Neural-network predictions for real and hypothetical materials.

BaLi5CdAs2H3 (space group P21) / ML-r2SCAN+rVV10 / hole mass: 0.75 m0
MgGa2Sn3I12 (space group R-3c) / ML-r²SCAN / modulus of rigidity (G): 5.0 GPa
tetragonal CrSiSn4Te3P4O12 (space group I41/a, No. 88) / ML-r2SCAN+rVV10 / hole mass: 6.8 m0
monoclinic Fe6C2N4O21 (space group C2, No. 5) / ML-r2SCAN+U (remark: without LO-TO splitting) / ω_max(Γ): 1902 cm-1
Sr impurity in Ag at T = 600 K / ML-r²SCAN / Gibbs energy of GB segregation: -0.90 eV
rhombohedral RbSbTe2 (10-14) surface (space group R-3m, No. 166) / ML-r²SCAN / OOH adsorption energy (r2SCAN): 3.96 eV
a-La0.53Si0.43Ti0.04OxNy (N/(N+O) = 0.1) / ML-HSE06 (remark: a learned potential made the glass) / estimated E_g (with band tails): 4.57 eV
In0.4375Ga0.5625As–ZnSe0.875Te0.125 heterointerface on a (001) GaAs substrate / ML-HSE06 with spin–orbit coupling (remark: this method failed a lab check) / valence band lineup (In0.4375Ga0.5625As measured from ZnSe0.875Te0.125): 0.79 eV
monoclinic Bi2S3O9 (100) surface (space group P21/c, No. 14), from the bulk band edges / ML-r²SCAN / IP: 7.30 eV
orthorhombic Cr2MgO4 (space group Pnma, No. 62), diffusion of interstitial magnesium, ion charge: 2, path: the easiest / ML-r2SCAN on a learned potential's paths / migration energy: 0.90 eV
tetragonal Rh5PtAgMnSc7Th (space group P4mm, No. 99) / ML-r²SCAN / ΔE_f: -0.84 eV/atom
a-Hf0.7Ba0.15Al0.15O1.775 / ML-r2SCAN with HSE06's shift (remark: a learned potential made the glass; this method failed a lab check) / estimated Tauc bandgap E_g: 5.58 eV
rhombohedral LaAgMgO3 (space group R3c, No. 161) / ML-HSE06 / electronic dielectric constant: 4.18
Pm-3m SrHg(110) on Cmc21 MoP2(111) / ML-r2SCAN+rVV10 (remark: this method failed a lab check) / work of separation per unit area: 1.82 J m-2
amorphous Ge40Ga14Sb15Se31 / ML-r²SCAN (remark: a learned potential made the glass) / static dielectric constant ε_0: 22.5
La3CuO5 (space group P21/c), (30-2) surface / ML-r2SCAN+rVV10 / IP: 4.19 eV
a-Nb0.6Ga0.4O2.1/4H-SiC / ML-r2SCAN with hybrid band edges (remark: a learned potential made the glass; this method failed a lab check) / conduction band lineup (Nb0.6Ga0.4O2.1 measured from 4H-SiC): 0.04 eV
tetragonal Pb2AgFrCl6 (space group P4/mbm, No. 127) / ML-r2SCAN and r2SCAN+rVV10 / electronic dielectric constant: 4.11
I4/mcm Ta2Ni(101) on C2/m Lu2Si2O7(110), fit 2 / ML-r2SCAN+rVV10 with HSE06 band edges (remark: this method failed a lab check) / n-SBH: 1.80 eV
NaCaSb (space group P4/nmm) / ML-r²SCAN (remark: without LO-TO splitting) / ω_max(Γ): 215 cm-1
rhombohedral Si2CO2 (space group R3m, No. 160), silicon self-interstitial (Si_i), growth conditions giving the lowest defect formation energy / ML-r2SCAN with HSE06 band edges (remark: further charges may be stable) / midgap formation energy: 6.04 eV
monoclinic TiTa16B16 (space group P21/m, No. 11) / ML-r²SCAN / estimated band gap: 0.00 eV
a-Si0.52Ta0.48O2.24 / ML-r2SCAN with HSE06's shift (remark: a learned potential made the glass; this method failed a lab check) / estimated Tauc bandgap E_g: 5.10 eV
trigonal AuTa3C2 (01-13) surface (space group P-3m1, No. 164) / ML-GGA-PBEsol / WF: 4.13 eV
trigonal Ga3Co2Fe (space group P-3m1, No. 164) / ML-r²SCAN / ρ(300 K): 12.6 μΩ cm
tetragonal AlBa2O3Br (001) surface (space group P4/nmm, No. 129) / ML-r2SCAN+U+rVV10 / IP: 6.31 eV
Li3LuI6 (space group C2), (001) surface / ML-r2SCAN+rVV10 / γ_surf: 0.18 J m-2
tetragonal SnTiSiAs (111) surface (space group P4/nmm, No. 129) / ML-GGA-PBEsol / WF: 4.39 eV
monoclinic TiCsP2O7 (space group P21/c, No. 14) / ML-GGA-PBEsol / electronic dielectric constant: 3.25
AgZn3 (space group Pma2), (120) surface / ML-BEEF-vdW, on RPBE's structures / H adsorption energy (BEEF-vdW): 0.34 eV
P21/c SrNb2O6(010) on P42/mnm MnO2(100) / ML-r2SCAN+rVV10 with HSE06 band edges / valence band lineup (SrNb2O6 measured from MnO2): -0.67 eV
monoclinic ordered HgGeAs0.5P1.5 (space group C2, No. 5), selenium incorporated on the arsenic sublattice (Se_As) / ML-r2SCAN with HSE06 band edges (remark: further charges may be stable) / (0/+) donor level above the valence band: 0.48 eV